Estimated by a model fitted to DFT

We ran ML-HSE06 on Hf on Ti's site next to interstitial Be in tetragonal SrTiO3 in I4/mcm and found that its binding energy (neutral pair from neutral constituents, positive means attraction) is -0.14 eV.
We ran estimated r2SCAN on Cr migration by the interstitial mechanism in Si3N4 in P63/m (β-phase, charge +3) and found that its migration barrier is 0.51 eV.
We ran estimated HSE06 on the Nb$_{\mathrm{Hf}}$-P$_{\mathrm{Hf}}$ associate in monoclinic HfO$_{2}$ in P2$_{1}$/c (remark: shallow levels aren't counted) and found that its E(-4/-2) - E$_{VBM}$ is 5.2 eV.
When the Ag$_{\mathrm{Ge}}$-S$_{\mathrm{Ge}}$ associate in Ge is calculated with ML-HSE06, the binding energy (Ag$_{\mathrm{Ge}}^{-1}$ + S$_{\mathrm{Ge}}^{+1}$ → (Ag$_{\mathrm{Ge}}$–S$_{\mathrm{Ge}}$)$^{0}$, positive means attraction) is 1.83 eV.
We ran ML-predicted HSE06 on the C$_{\mathrm{Ga}}$-K$_{\mathrm{i}}$ associate in GaN (remark: shallow levels aren't counted) and found that its E(0/+2) - E$_{VBM}$ is 2.81 eV.
We ran ML-estimated HSE06 on the Co$_{\mathrm{i}}$-Ni$_{\mathrm{i}}$ associate in 2H-WS$_{2}$ (remark: shallow levels aren't counted) and found that its donor ionization energy (0/+1) is 0.31 eV.
We ran ML-estimated HSE06 on the Sc$_{\mathrm{Zr}}$-Co$_{\mathrm{i}}$ associate in monoclinic ZrO$_{2}$ (remark: shallow levels aren't counted) and found that its E(0/+1) - E$_{VBM}$ is 2.95 eV.
When the Re$_{\mathrm{Al}}$-Si$_{\mathrm{Al}}$ associate in AlN is calculated with ML-HSE06 (remark: shallow levels aren't counted), the acceptor ionization energy (-1/0) is 5.26 eV.
We ran estimated HSE06 on the La$_{\mathrm{Zn}}$-Co$_{\mathrm{i}}$ associate in ZnO (remark: shallow levels aren't counted) and found that its E(+1/+2) - E$_{VBM}$ is 2.53 eV.
We ran ML-estimated r2SCAN on Mn migration by the interstitial mechanism in Si2N2O in Cmc21 (orthorhombic, charge +2) and found that its migration barrier is 0.4 eV.
We ran estimated HSE06 on Hf on Ti's site next to interstitial H in anatase TiO2 in I41/amd and found that its binding energy (neutral pair from neutral constituents, positive means attraction) is -0.09 eV.
When Fe on Cd's site next to Ge on Cd's site in zinc-blende CdTe in F-43m is calculated with ML-HSE06, the binding energy (neutral pair from neutral constituents, positive means attraction) is 0.16 eV.
When interstitial vanadium diffusion in InP (2+ charge state) is calculated with estimated r2SCAN, the migration barrier is 1.36 eV.
When Cu on Ga's site next to interstitial Co in zinc-blende GaAs in F-43m is calculated with estimated HSE06 (remark: shallow levels aren't counted), the acceptor ionization energy (-1/0) is 0.23 eV.
When Br$_{\mathrm{i}}$ migration in bulk 2H-MoS$_{2}$ (3+ charge state) is calculated with ML-r2SCAN, the migration barrier is 1.54 eV.
We ran ML-estimated HSE06 on the Cd$_{\mathrm{Si}}$-N$_{\mathrm{O}}$ associate in low quartz (SiO$_{2}$) and found that its binding energy (Cd$_{\mathrm{Si}}^{+1}$ + N$_{\mathrm{O}}^{+1}$ → (Cd$_{\mathrm{Si}}$–N$_{\mathrm{O}}$)$^{+2}$, positive means attraction) is 3.82 eV.
We ran estimated HSE06 on interstitial Cu next to interstitial Si in diamond cubic Si in Fd-3m and found that its binding energy (neutral pair from neutral constituents, positive means attraction) is 1.43 eV.
When Cl on C's site next to F on Si's site in 4H-SiC in P63mc is calculated with ML-estimated HSE06 (remark: shallow levels aren't counted), the E(+1/+2) - E$_{VBM}$ is 1.45 eV.
When the Mg$_{\mathrm{La}}$-Cl$_{\mathrm{i}}$ associate in A-type La$_{2}$O$_{3}$ is calculated with estimated HSE06, the binding energy (Mg$_{\mathrm{La}}^{0}$ + Cl$_{\mathrm{i}}^{+1}$ → (Mg$_{\mathrm{La}}$–Cl$_{\mathrm{i}}$)$^{+1}$, positive means attraction) is 0.95 eV.
We ran ML-estimated HSE06 on the P$_{\mathrm{Al}}$-S$_{\mathrm{O}}$ associate in rhombohedral LaAlO$_{3}$ and found that its binding energy (neutral pair from neutral constituents, positive means attraction) is 0.63 eV.
We ran surrogate HSE06 on W on In's site next to W on In's site in bixbyite In2O3 in Ia-3 and found that its binding energy (neutral pair from neutral constituents, positive means attraction) is -0.97 eV.
When F on As's site next to interstitial Cu in zinc-blende AlAs in F-43m is calculated with surrogate HSE06 (remark: shallow levels aren't counted), the E(-1/+1) - E$_{VBM}$ is 1.43 eV.
When the P$_{\mathrm{Y}}$-Ni$_{\mathrm{i}}$ associate in cubic Y$_{2}$O$_{3}$ is calculated with estimated HSE06 (remark: shallow levels aren't counted), the E$_{CBM}$ - E(0/+2) is 2.02 eV.
When Zn-vacancy-assisted migration of Zn-site W in ZnTe (neutral charge state) is calculated with surrogate HSE06, the migration barrier is 1.79 eV.
When the F$_{\mathrm{N}}$-v$_{\mathrm{N}}$ associate in h-BN in P6$_{3}$/mmc is calculated with surrogate HSE06, the binding energy (neutral pair from neutral constituents, positive means attraction) is 1.25 eV.
When P on Al's site next to Zr on Al's site in α-Al2O3 in R-3c is calculated with ML-predicted HSE06, the binding energy (P$_{\mathrm{Al}}^{-2}$ + Zr$_{\mathrm{Al}}^{0}$ → (P$_{\mathrm{Al}}$–Zr$_{\mathrm{Al}}$)$^{-2}$, positive means attraction) is 1.82 eV.
We ran estimated HSE06 on the W$_{\mathrm{Zr}}$-Y$_{\mathrm{Zr}}$ associate in zircon (ZrSiO$_{4}$) and found that its binding energy (neutral pair from neutral constituents, positive means attraction) is 3.96 eV.
We ran ML-estimated HSE06 on Al on Hf's site next to K on Si's site in HfSiO4 in I41/amd (remark: shallow levels aren't counted) and found that its E$_{CBM}$ - E(-2/-1) is 5.2 eV.
When Co$_{\mathrm{i}}$ migration in ordered zinc blende Si$_{0.5}$Ge$_{0.5}$ (3+ charge state) is calculated with ML-predicted r2SCAN, the migration barrier is 0.98 eV.
When the La$_{\mathrm{C}}$-v$_{\mathrm{C}}$ associate in C in Fd$\bar{3}$m is calculated with estimated HSE06 (remark: shallow levels aren't counted), the E(-2/-1) - E$_{VBM}$ is 3.72 eV.
We ran ML-predicted HSE06 on the Ge$_{\mathrm{Ca}}$-K$_{\mathrm{i}}$ associate in CaF$_{2}$ in Fm$\bar{3}$m and found that its binding energy (Ge$_{\mathrm{Ca}}^{-2}$ + K$_{\mathrm{i}}^{+1}$ → (Ge$_{\mathrm{Ca}}$–K$_{\mathrm{i}}$)$^{-1}$, positive means attraction) is 1.56 eV.
When the Cl$_{\mathrm{O}}$-Fe$_{\mathrm{Cu}}$ associate in cuprite (Cu$_{2}$O) is calculated with estimated HSE06, the binding energy (neutral pair from neutral constituents, positive means attraction) is 1.06 eV.